Estimates, from a fitted model

Columns: ML-estimated elastic constant C11 [GPa]; ML-estimated shear modulus [GPa]
Pt0.8W0.2: 410 108
ordered Rb0.5Na0.5Br: 36 8.4
HgP2: 100 30.4
K2Mn3I8: 22 5.7
Ba4Cu3N2F8: 90 25.0
CeGe2Rh2: 210 62
CsAl5Zn2O10: 170 49.8
Si3GeO8: 78 39.3